In place of calculations or measurements, all entries below give a machine-learned model's estimate of what the named method would yield. Some random noise has been added.

With the ML-predicted r2SCAN meta-GGA functional, the relaxed interfacial work of separation for the In(101)/SiO$_2$(101) (α-cristobalite type) junction incorporating F at 0.33 monolayer coverage (remark: not checked against measurements) works out to 0.2 J/m^2.
Checked the ML-predicted r2SCAN+rVV10 film-substrate work of separation (including relaxation, with the impurity remaining on the surface where it is more stable) for the Sb(0001)-on-ζ-Fe2N-structured W$_2$C(111) interface carrying S at a dose of 2.0e14 cm^-2 (remark: this method has passed no lab check, and failed one on pairs that react) and got 1.10 J/m^2.
The work of separation (relaxed, with the impurity staying on whichever surface gives the lower energy) that ML-predicted r2SCAN+rVV10 assigns to tugarinovite-structured WO$_2$(100) covered first with 7.2 atoms/nm² of N and then with CuPd(110) (remark: this method has passed no lab check, and failed one on pairs that react) is 1.5 J/m^2.
If ML-predicted r2SCAN+rVV10 is used for Ir(111) deposited over 8.9e14 atoms/cm² of H on In$_2$O$_3$(0001) (corundum type) (remark: this method failed a lab check: a work of adhesion's change between two substrates), the resulting relaxed work of adhesion is 0.2 J/m^2.
ML-predicted r2SCAN+rVV10 | the Os(0001)/TaN(10$\bar{1}$1) (ε-TaN type) interface after the addition of S at a coverage of 0.59 ML (remark: this method has passed no lab check, and failed one on pairs that react) | relaxed interfacial work of separation | 1.8 J/m^2
Evaluating the relaxed work of separation (cost per unit area of detaching the film, with the impurity on the more favourable face) for Cu(111) deposited over 1/2 ML of B on lithium metasilicate-structured Li$_2$SiO$_3$(100) (remark: this method failed a lab check: a work of adhesion's change between two substrates) with ML-predicted r2SCAN+rVV10 gives about 0.90 J/m^2.
